Machine-learning estimates, not calculations

| crystal | system | method | energy gain upon Lu_Hf(+1) + Mg_Hf(+1) → Lu_Hf–Mg_Hf(+2) [eV] |
|---|---|---|---|
| monoclinic HfO2 | substitutional Lu on the Hf site immediately neighbouring one Mg atom in place of a host Hf atom | surrogate HSE06 | 0.7 |